Estimated by a model fitted to DFT

We ran estimated HSE06 on Cd on the Hf site paired with Sr substituting for Hf in monoclinic HfO2 (space group P21/c) and found that its binding energy (positive if they attract) (Cd_Hf(0) + Sr_Hf(0) → Cd_Hf–Sr_Hf(0)) is 1.06 eV.